A neutral carbon vacancy in TiB2C2 in P4/mbm, No. 127 (C-rich) was studied in ML-DFT (r2SCAN), where its defect formation energy equals 1.1 eV. Within ML-DFT (r2SCAN), a neutral Ga vacancy in GeGa7 in P63mc (Ga-rich) is found to have a defect formation energy of 0.1 eV. A neutral zinc vacancy in Hg2ZnTeS2 in Cmc21, No. 36 (Zn-rich) was studied in ML-r²SCAN+rVV10, where its defect formation energy equals 2.8 eV. Within ML-DFT-PBEsol, a neutral Sn vacancy in Th2SnPd3 in P6/mmm (Sn-rich) is found to have a defect formation energy of 2.6 eV. Within ML-r²SCAN+rVV10, a neutral sulfur vacancy in Sc2GeS4 in Pnma, No. 62 (S-rich) is found to have a defect formation energy of 3.3 eV. Within ML-r²SCAN+rVV10, a neutral rubidium vacancy in C2H5RbN3O4PS in P-1, No. 2 (Rb-rich) is found to have a defect formation energy of 5.1 eV. A neutral calcium vacancy in CaIrO3 (calcium iridate) in C2/c, No. 15 (Ca-rich) was studied in ML-DFT (r2SCAN), where its defect formation energy equals 6.9 eV. A neutral scandium vacancy in Sc2S3 (scandium sesquisulfide) in R-3m, No. 166 (Sc-rich) was studied in ML-DFT (r2SCAN), where its defect formation energy equals 8.4 eV. A neutral tellurium vacancy in Lu2TeS2 in R-3m, No. 166 (Te-rich) was studied in ML-DFT (r2SCAN), where its defect formation energy equals 4.0 eV. A neutral strontium vacancy in Sr2CaSi2O7 in P-421m, No. 113 (Sr-rich) was studied in ML-DFT (r2SCAN), where its defect formation energy equals 10.7 eV. A neutral manganese vacancy in Mn4GaGeN2 in P-6m2, No. 187 (Mn-rich) was studied in ML-DFT (r2SCAN), where its defect formation energy equals 0.9 eV. A neutral nitrogen vacancy in TmScN2 in P4/mmm, No. 123 (N-rich) was studied in ML-DFT (r2SCAN), where its defect formation energy equals 3.0 eV.